ML estimates for real and hypothetical materials (not first-principles results):

When Ca8ScNb4In3O24 in P-4m2 is calculated with ML-r2SCANh, the εs is 35.0.
When HfCrTiO6 in P42nm is calculated with ML-r2SCAN+U and HSE06, the εs is 78.
We ran ML-r2SCAN+U and HSE06 on GaCr3(ScO3)4 in R32 and found that its εs is 15.7.
When CaAg3HfTa3O12 in R3c is calculated with ML-r2SCANh, the εs is 81.
We ran ML-r2SCAN+U and PBEsol+U on YbAl9V3BO21 in R-3m and found that its εs is 13.3.
When TlAcW2O8 in C2/c is calculated with ML-r2SCAN+U, with HSE06's ε∞, the εs is 16.9.
We ran ML-r2SCAN+U and HSE06 on PbFe(SeO4)2 in C2/m and found that its εs is 14.9.
We ran ML-r2SCANh on LiCaGaN2 in P21/c and found that its εs is 14.7.
When Pa7Ta8GaO39 in P1 is calculated with ML-DFT (r2SCAN), the εs is 34.6.
We ran ML-DFT (r2SCAN) on Fe10O11F9 in P2 and found that its εs is 17.7.
We ran ML-r2SCAN and r2SCAN+rVV10 on GeIn2Te4 in Pbam and found that its εs is 22.2.
We ran ML-r2SCAN and r2SCAN+rVV10 on C2H6N8O3Pb in P21/c and found that its εs is 8.5.